cubic InCrBiO$_{6}$ (space group Pa-3) by ML-r2SCAN+U -> v$_{l}$ 5.65 km s⁻¹
monoclinic ZnW$_{2}$O$_{5}$ (space group Cm) by ML-r2SCAN meta-GGA -> v$_{l}$ 5.49 km s⁻¹
monoclinic NaGaW$_{2}$O$_{8}$ (space group P2/c) by ML-r2SCAN+U -> v$_{l}$ 4.86 km s⁻¹
monoclinic BaCo$_{2}$B$_{2}$ (space group C2/c) by ML-r2SCAN meta-GGA -> v$_{l}$ 5.36 km s⁻¹
LiGaS2 (space group Pna21) by ML-r2SCAN meta-GGA -> v$_{l}$ 5.21 km s⁻¹
hexagonal SrZnGa$_{2}$ (space group P-6m2) by ML-r2SCAN meta-GGA -> v$_{l}$ 4.20 km s⁻¹
Ca3Zn2 (space group P42/mnm) by ML-r2SCAN meta-GGA -> v$_{l}$ 4.17 km s⁻¹
La2Zn2Ge (space group C2/m) by ML-r2SCAN meta-GGA -> v$_{l}$ 3.98 km s⁻¹
CaZn2Co6CuSi3O (space group I-4m2) by ML-r2SCAN meta-GGA -> v$_{l}$ 6.03 km s⁻¹
Li15Zn6In5Ge9 (space group Amm2) by ML-r2SCAN meta-GGA -> v$_{l}$ 4.59 km s⁻¹
tetragonal Mg$_{4}$Hg$_{3}$Sn (space group P4/mmm) by ML-r2SCAN meta-GGA -> v$_{l}$ 3.02 km s⁻¹
Ca4C3S (space group R3m) by ML-r2SCAN+rVV10 -> v$_{l}$ 5.85 km s⁻¹
Bi2Cr3O10(TeO3)2 (space group C2/c) by ML-r2SCAN meta-GGA -> v$_{l}$ 3.66 km s⁻¹
monoclinic Sc$_{5}$SiTe$_{5}$ (space group C2/m) by ML-r2SCAN+rVV10 -> v$_{l}$ 4.66 km s⁻¹
monoclinic YAlCrB$_{3}$S$_{3}$O$_{6}$ (space group C2/m) by ML-r2SCAN+U -> v$_{l}$ 7.51 km s⁻¹
orthorhombic Y$_{2}$In$_{9}$Si$_{3}$Ir$_{4}$ (space group Fmmm) by ML-r2SCAN meta-GGA -> v$_{l}$ 4.29 km s⁻¹
monoclinic Ga$_{2}$PtBr$_{8}$ (space group C2/c) by ML-r2SCAN+U+rVV10 -> v$_{l}$ 2.07 km s⁻¹
hexagonal Sr$_{5}$Mg$_{3}$Zn$_{2}$Cu$_{10}$Ge$_{10}$ (space group P6$_{3}$/mmc) by ML-r2SCAN meta-GGA -> v$_{l}$ 4.66 km s⁻¹
tetragonal Al$_{2}$PAs (space group I-42d) by ML-r2SCAN+rVV10 -> v$_{l}$ 6.97 km s⁻¹
tetragonal Li$_{2}$Mn$_{6}$Pd$_{12}$Rh (space group I4/mmm) by ML-r2SCAN meta-GGA -> v$_{l}$ 4.82 km s⁻¹
rhombohedral RbNa$_{2}$TaAl$_{2}$Ge$_{3}$ (space group R-3m) by ML-r2SCAN meta-GGA -> v$_{l}$ 3.86 km s⁻¹
CaPd6As4 (space group P-6m2) by ML-r2SCAN meta-GGA -> v$_{l}$ 4.42 km s⁻¹
rhombohedral Pa$_{12}$B$_{2}$I$_{21}$Cl$_{3}$ (space group R-3) by ML-r2SCAN+rVV10 -> v$_{l}$ 2.35 km s⁻¹
rhombohedral Ta$_{5}$Cu$_{9}$Ru$_{6}$Pt$_{6}$Rh$_{4}$ (space group R-3m) by ML-r2SCAN meta-GGA -> v$_{l}$ 5.09 km s⁻¹